{"formula": "Nb9Zr", "sg": "P4/m, tetragonal", "case": "(312) face", "xc": "ML-r2SCAN meta-GGA", "E_vac − EF [eV]": 3.8}